Machine-learning estimates, not calculations

## cubic TiN(100)/orthorhombic Nb$_{2}$C(201) interface
ML-predicted r2SCAN+rVV10 results
work of separation: 3.37 J/m²

## hexagonal Lu(0001)/orthorhombic BaCO$_{3}$(001) interface
ML-predicted r2SCAN+rVV10 results
remark: this method failed a lab check: work of separation
work of separation: 1.01 J/m²

## cubic PrB$_{6}$(111)/orthorhombic ScGe(001) interface
ML-predicted r2SCAN+rVV10 results
work of separation: 1.68 J/m²

## I-43d Y2C3(110) on Pn-3m Ag2O(110)
ML-predicted r2SCAN+rVV10 results
remark: this method failed a lab check: work of separation
work of separation: 4.39 J/m²

## cubic ScAl$_{3}$(111)/cubic ThP(100) interface
ML-predicted r2SCAN+rVV10 results
work of separation: 1.53 J/m²

## orthorhombic BaPd(010)/cubic GaSb(110) interface
ML-predicted r2SCAN+rVV10 results
remark: this method failed a lab check: work of separation
work of separation: 1.02 J/m²

## Im-3m Fe(100) on P6/mmm LaGa2(10-12)
ML-predicted r2SCAN+rVV10 results
work of separation: 2.76 J/m²

## hexagonal BaAg$_{5}$(10-10)/tetragonal Hf$_{3}$Si$_{2}$(100) interface
ML-predicted r2SCAN+rVV10 results
work of separation: 2.65 J/m²

## tetragonal MoO$_{2}$(101)/rhombohedral HgIn(01-12) interface
ML-predicted r2SCAN+rVV10 results
work of separation: 1.08 J/m²

## rhombohedral Sb(0001)/cubic Po(100) interface
ML-predicted r2SCAN+rVV10 results
work of separation: 0.47 J/m²

## cubic Ni$_{3}$Si(100)/SiO$_{2}$(100) [P4$_{1}$2$_{1}$2] interface
ML-predicted r2SCAN+rVV10 results
remark: this method failed a lab check: work of separation
work of separation: 2.42 J/m²

## hexagonal Pd$_{2}$Si(11-21)/hexagonal CuScO$_{2}$(10-10) interface
ML-predicted r2SCAN+rVV10 results
remark: this method failed a lab check: work of separation
work of separation: 1.08 J/m²

## orthorhombic Ag$_{2}$BaSnS$_{4}$(010)/cubic HgF$_{2}$(111) interface
ML-predicted r2SCAN+rVV10 results
work of separation: 1.1 J/m²

## Fm-3m PtIn2(111) on Pm-3n Mo3Si(111)
ML-predicted r2SCAN+rVV10 results
work of separation: 2.63 J/m²

## hexagonal La(0001)/hexagonal Li$_{3}$P(10-10) interface
ML-predicted r2SCAN+rVV10 results
remark: this method failed a lab check: work of separation
work of separation: 0.95 J/m²

## cubic Bi$_{2}$Ir$_{2}$O$_{7}$(100)/cubic KBr(100) interface
ML-predicted r2SCAN+rVV10 results
remark: this method failed a lab check: work of separation
work of separation: 0.35 J/m²

## orthorhombic Ru$_{2}$Si(010)/hexagonal YSi$_{2}$(11-20) interface
ML-predicted r2SCAN+rVV10 results
work of separation: 3.55 J/m²

## rhombohedral KLaTe$_{2}$(0001)/tetragonal Mg$_{2}$NF(001) interface
ML-predicted r2SCAN+rVV10 results
work of separation: 0.32 J/m²

## orthorhombic Ba$_{2}$In$_{2}$O$_{5}$(100)/hexagonal SrIn$_{2}$P$_{2}$(10-10) interface
ML-predicted r2SCAN+rVV10 results
work of separation: 1 J/m²

## cubic Co$_{2}$FeGa(111)/orthorhombic YGe(001) interface
ML-predicted r2SCAN+rVV10 results
work of separation: 3.15 J/m²

## tetragonal MoO$_{2}$(100)/cubic Co$_{2}$MnAl(100) interface
ML-predicted r2SCAN+rVV10 results
work of separation: 2.76 J/m²

## tetragonal AgInSe$_{2}$(110)/tetragonal Cu$_{2}$HgSiTe$_{4}$(110) interface
ML-predicted r2SCAN+rVV10 results
work of separation: 0.68 J/m²

## tetragonal SnO(001)/cubic AgBr(100) interface
ML-predicted r2SCAN+rVV10 results
work of separation: 0.52 J/m²

## Pm-3m TmIn3(100) on Fm-3m NbC(100)
ML-predicted r2SCAN+rVV10 results
work of separation: 2.17 J/m²

## monoclinic ScAl$_{3}$N$_{4}$(010) [wurtzite (11-20)]/orthorhombic InGaN$_{2}$(010) [wurtzite (10-10)] interface
ML-predicted r2SCAN+rVV10 results
work of separation: 1.89 J/m²

## cubic TbHg(111)/TiO$_{2}$(101) [P4$_{2}$/mnm] interface
ML-predicted r2SCAN+rVV10 results
remark: this method failed a lab check: work of separation
work of separation: 2.87 J/m²

## hexagonal ZrNi$_{3}$(10-11)/cubic VRh$_{3}$(100) interface
ML-predicted r2SCAN+rVV10 results
work of separation: 5.41 J/m²

## hexagonal Tm(0001)/cubic TiTc(100) interface
ML-predicted r2SCAN+rVV10 results
work of separation: 4.03 J/m²

## Mo(110) on ScN(001) (rock salt structure)
ML-predicted r2SCAN+rVV10 results
remark: this method failed its lab check
work of separation: 2.19 J/m²

## orthorhombic FeAl$_{6}$(100)/hexagonal Ho(10-11) interface
ML-predicted r2SCAN+rVV10 results
work of separation: 2.81 J/m²

## hexagonal Ru$_{7}$B$_{3}$(0001)/trigonal Ni$_{2}$In$_{3}$(01-11) interface
ML-predicted r2SCAN+rVV10 results
work of separation: 3.36 J/m²

## tetragonal Mo$_{2}$B(001)/tetragonal Ag$_{2}$ZnSnS$_{4}$(001) interface
ML-predicted r2SCAN+rVV10 results
remark: this method failed a lab check: work of separation
work of separation: 2.75 J/m²